Machine-learning estimates for possibly hypothetical materials (not simulated directly):

We ran ML-DFT-r2SCAN on BaCa2Ag4 (Immm) and found that its P-wave velocity VP is 3.28 km s⁻¹.